According to ML-DFT (r2SCAN), a-(SiO2)0.589(MgO)0.358(Sc2O3)0.053 (remark: a learned potential made the glass) has a formation energy of -3.0 eV/atom.

According to ML-DFT (r2SCAN), a-Al0.54Ge0.36Ta0.1O1.08N0.46 (remark: a learned potential made the glass) has a formation energy of -2.2 eV/atom.

At the ML-DFT (r2SCAN) level, amorphous Si51Ta44Al5 oxide (remark: a learned potential made the glass) shows a formation energy of -2.9 eV/atom.

According to ML-DFT (r2SCAN), amorphous Ca67As33 oxynitride with 25% N (remark: a learned potential made the glass) has a formation energy of -2.3 eV/atom.

At the ML-DFT (r2SCAN) level, a-(SrO)0.43(SiO2)0.33(MgO)0.24 (remark: a learned potential made the glass) shows a formation energy of -3.1 eV/atom.

At the ML-r2SCAN+D3 level, a-Si59Sb13Se24S4 (at.%) (remark: a learned potential made the glass) shows a formation energy of -0.2 eV/atom.

According to ML-DFT (r2SCAN), amorphous Si86Y14 oxynitride with 12% N (remark: a learned potential made the glass) has a formation energy of -2.8 eV/atom.

According to ML-DFT (r2SCAN), a-(Al2O3)0.425(La2O3)0.345(SiO2)0.23 (remark: a learned potential made the glass) has a formation energy of -3.4 eV/atom.

According to ML-DFT (r2SCAN), a-SiO2–TiO2 (85 mol% SiO2, 15 mol% TiO2) (remark: a learned potential made the glass) has a formation energy of -2.9 eV/atom.

According to ML-DFT (r2SCAN), a-(MgO)0.49(SiO2)0.45(TiO2)0.06 (remark: a learned potential made the glass) has a formation energy of -2.9 eV/atom.

At the ML-DFT (r2SCAN) level, a-(SiO2)0.742(Ta2O5)0.157(Y2O3)0.101 (remark: a learned potential made the glass) shows a formation energy of -3.1 eV/atom.

According to ML-DFT (r2SCAN), amorphous Si96Al4 oxide (remark: a learned potential made the glass) has a formation energy of -2.9 eV/atom.

According to ML-DFT (r2SCAN), a-(Y2O3)0.514(Al2O3)0.248(SiO2)0.165(La2O3)0.073 (remark: a learned potential made the glass) has a formation energy of -3.5 eV/atom.

According to ML-DFT (r2SCAN), amorphous Si71Ti29 oxynitride with 22% N (remark: a learned potential made the glass) has a formation energy of -2.5 eV/atom.

At the ML-r2SCAN+D3 level, a-Ge39Si3Te58 (at.%) (remark: a learned potential made the glass) shows a formation energy of 0.1 eV/atom.

According to ML-DFT (r2SCAN), amorphous Ga56Mg30La9As5 oxide (remark: a learned potential made the glass) has a formation energy of -2.5 eV/atom.